The ML-estimated transverse sound velocity of CuBaSb is 2.2 mm/μs (room temperature).

The room-temperature ML-estimated shear wave velocity of Ag2S0.96Se0.04 is 1.11 km/s.